Values estimated by a neural network

ML-r2SCAN run on Zr3MnCO6 (R-3m, #166), (0001) facet finished: surface energy = 0.81 J/m2
ML-r²SCAN+rVV10 run on P63/mcm Zr5Si3(10-10) on top of P21/c Ca3WO6(10-1) (remark: this method failed a lab check) finished: work of separation = 2.63 J/m²
an ML model of the study of adsorption in HSE06+D4 (starting from r²SCAN's structures) run on Sr6Mn2Nb5O14 (C2/m, #12), (310) facet finished: adsorption energy of F by HSE06+D4 = -2.78 eV
ML-HSE06 run on Sr2TiO4 (Pbam), (120) surface, from the bulk band edges finished: ionization energy = 4.87 eV
ML-r²SCAN+rVV10 run on bilayer CrGeTe3 (remark: this method failed a lab check) finished: work of separation = 0.286 J/m²
ML-HSE06 run on Al2Si2O7 (C2/c, #15), Mg_Al defect (remark: further charges may be stable) finished: transition level above valence band (0/-1) = 1.28 eV
ML-r2SCAN run on Ru4NiGa (P4/mcc, #124), (110) facet finished: surface energy = 2.37 J/m2
ML-HSE06 + SOC run on interface of Al0.4375Ga0.5625As0.625Sb0.375 with AlSb0.3125As0.6875 grown on In0.5Ga0.5As(001) (remark: this method failed a lab check) finished: electron barrier from the first layer into the second = -0.07 eV
an ML model of a dielectric-dependent hybrid + SOC run on interface of Ca0.5Ba0.5TiO3 with KNb0.5Ta0.5O3 grown on SrTiO3(001) (remark: this method failed a lab check) finished: hole barrier from the first layer into the second = 0.35 eV
ML-r²SCAN, from the Fermi surface run on CaZnSi (P63/mmc, #194) finished: mean plasma frequency = 1.50 eV
ML-r2SCAN run on ErRh2Ge2 (I4/mmm, #139), v_Er^{0} defect, μ_Er at the Er-rich limit finished: defect formation energy = 3.74 eV
ML-r2SCAN run on melt-quenched amorphous Ge20Sb29S51 (at.%) (remark: a learned potential made the glass) finished: static dielectric constant = 16.8